Q: What does ML-GGA-PBEsol give for the (2-1-12) surface of Nb₂Sc₇C₃N₆ (space group No. 162)?
A: The surface energy is 1.45 J/m2.

Q: What does ML-r²SCAN give for thallium antimony sulfide (space group No. 227)?
A: The electronic permittivity by r2SCAN is 14.8.

Q: What does ML-r²SCAN give for Bi₂O₂(PoO₃) (space group No. 39)?
A: The electronic permittivity is 5.73.

Q: What does ML-r²SCAN give for the interface between VIr and c-BN(001)?
A: The interface energy is 3.72 J/m².

Task: estimate the ML-r2SCAN with HSE06 band edges result for ScPd on Ge(001) (remark: this method failed a lab check).
Answer: electron barrier 0.28 eV

Q: What does ML-r²SCAN give for MoCoZn (space group F-43m)?
A: The shear modulus is 73 GPa.

Task: estimate the ML-r2SCAN+rVV10 with HSE06 band edges result for the V(110)/orthorhombic perovskite-structured CaTiO₃(001) interface.
Answer: electron barrier -0.03 eV

Task: estimate the ML-r2SCAN+rVV10 result for melt-quenched amorphous Si–Al–Y–O–N (31.4 at.% Si, 6.7 at.% Al, 1.2 at.% Y, 32.8 at.% O and 27.9 at.% N) (remark: a learned potential made the glass).
Answer: density 2.88 g/cm³